Estimated by a model fitted to DFT

ML-estimated HSE06 run on monoclinic ZrO2 (space group P21/c), Ga on Zr's site next to Zn on Zr's site finished: binding energy (positive if they attract) (Ga_Zr(-1) + Zn_Zr(0) → Ga_Zr–Zn_Zr(-1)) = 0.94 eV
surrogate HSE06 run on cubic BN (space group F-43m, no. 216), hafnium–hydrogen defect pair (Hf_B–Hᵢ) finished: binding energy (positive if they attract) (Fermi level at the valence band's top) = 0.15 eV